# Predictions of a model fitted to DFT for real and hypothetical materials

LaS2 [Pnma], F on S's site, in the growth that favours it most by ML-r2SCAN with HSE06 band edges (remark: further charges may be stable) => energy of defect formation with the Fermi level at the gap centre 1.12 eV